## AgP15 [P-1], C on P's site
an ML model of the study of a defect (r2SCAN+rVV10, against HSE06's band edges) results
remark: further charges may be stable
defect's formation energy in mid-gap, under the growth that favours it: 1.97 eV

## GaAlAs2 [I-42d], Mg on Ga's site, in the growth that favours it most
ML-r2SCAN with HSE06 band edges results
remark: further charges may be stable
formation energy with Fermi level in mid gap: 0.17 eV

## Pb4Zr3TiO12 [I4mm], interstitial C
an ML model of the study of a defect (r2SCAN, against HSE06's band edges) results
remark: further charges may be stable
defect's formation energy in mid-gap, under the growth that favours it: 2.08 eV

## IrAsTe [#198], hydrogen in an interstitial position (H$_{\mathrm{i}}$)
an ML model of the study of a defect (r2SCAN+rVV10, against HSE06's band edges) results
remark: further charges may be stable
defect's formation energy in mid-gap, under the growth that favours it: 1.40 eV

## Ac$_{2}$Pt$_{2}$O$_{7}$ [#227], oxygen-site vacancy (V$_{\mathrm{O}}$), growth conditions most conducive to defect formation
ML-r2SCAN with HSE06 band edges results
remark: further charges may be stable
formation energy with Fermi level in mid gap: 1.70 eV

## Sr$_{3}$IrO$_{5}$ [#186], phosphorus in an interstitial position (P$_{\mathrm{i}}$)
an ML model of the study of a defect (r2SCAN, against HSE06's band edges, with one trapped carrier's self-interaction removed) results
remark: further charges may be stable
defect's formation energy in mid-gap, under the growth that favours it: 5.65 eV

## Ba$_{2}$HgMoO$_{6}$ [#14], substitutional lanthanum on the mercury site (La$_{\mathrm{Hg}}$), growth conditions most conducive to defect formation
ML-r2SCAN with HSE06 band edges results
remark: further charges may be stable
formation energy with Fermi level in mid gap: 0.18 eV

## NbRuSb [#216], substitutional selenium on the antimony site (Se$_{\mathrm{Sb}}$), growth conditions most conducive to defect formation
ML-r2SCAN with HSE06 band edges results
remark: further charges may be stable
formation energy with Fermi level in mid gap: 0.72 eV

## CaMgSi [Pnma], Pr on Ca's site, in the growth that favours it most
ML-r2SCAN with HSE06 band edges results
remark: further charges may be stable
formation energy with Fermi level in mid gap: 0.28 eV

## indium phosphide (InP) [#216], substitutional calcium on the indium site (Ca$_{\mathrm{In}}$)
an ML model of the study of a defect (r2SCAN+rVV10, against HSE06's band edges) results
remark: further charges may be stable
defect's formation energy in mid-gap, under the growth that favours it: 1.72 eV

## YGaO$_{2}$Te [#11], antisite oxygen on the tellurium sublattice (O$_{\mathrm{Te}}$), growth conditions most conducive to defect formation
ML-r2SCAN with HSE06 band edges results
remark: further charges may be stable
formation energy with Fermi level in mid gap: 2.11 eV

## MgTi2O2(PO4)2 [P21/c], Br on O's site, in the growth that favours it most
ML-r2SCAN with HSE06 band edges results
remark: further charges may be stable
formation energy with Fermi level in mid gap: 0.12 eV